Machine-learning estimates, not calculations

We ran estimated r2SCAN+rVV10 on a WC(10-11)/Pt3Si(10-1) stack and found that its separation work is 4.38 J m⁻².
We ran estimated r2SCAN+rVV10 on I4/mmm Ba2ZrO4(001) on P-3m1 Ba3MgNb2O9(01-11) and found that its separation work is 2.77 J m⁻².
When a PdCu3(110)/FeRh(110) stack is calculated with estimated r2SCAN+rVV10, the separation work is 3.54 J m⁻².
We ran estimated r2SCAN+rVV10 on a Ti2InN(0001)/CoSn(10-10) stack and found that its separation work is 4.29 J m⁻².